Machine-learning estimates, not calculations

* 4H-silicon carbide, fluorine-antimony pair (F_Si–Sb_C): ML-hybrid DFT (HSE06) binding energy (positive if they attract) (F_Si(-3) + Sb_C(+1) → F_Si–Sb_C(-2)) 4.1 eV
* beta-gallium(III) oxide, silicon-potassium pair (Si_Ga–K_i): ML-predicted hybrid DFT (HSE06) binding energy (positive if they attract) (Si_Ga(+1) + K_i(+1) → Si_Ga–K_i(+2)) -0.36 eV
* o-hafnia [#29], iron-strontium pair (Fe_Hf–Sr_Hf): ML-hybrid DFT (HSE06) binding energy (positive if they attract) (Fe_Hf(+1) + Sr_Hf(0) → Fe_Hf–Sr_Hf(+1)) 0.63 eV
* corundum (aluminum oxide), arsenic-gallium pair (As_Al–Ga_Al): ML-hybrid DFT (HSE06) binding energy (positive if they attract) (As_Al(0) + Ga_Al(0) → As_Al–Ga_Al(0)) -0.01 eV
* GaN (gallium nitride), sodium-sulfur pair (Na_Ga–S_N): ML-hybrid DFT (HSE06) binding energy (positive if they attract) (Na_Ga(0) + S_N(+1) → Na_Ga–S_N(+1)) 0.74 eV
* h-boron nitride [#194], boron-manganese pair (B_N–Mn_i): ML-predicted hybrid DFT (HSE06) binding energy (positive if they attract) (B_N(-1) + Mn_i(+1) → B_N–Mn_i(0)) 3.93 eV
* Si (silicon), aluminum-zinc pair (Al_Si–Zn_Si): ML-estimated hybrid DFT (HSE06) binding energy (positive if they attract) (between neutral defects) 1.17 eV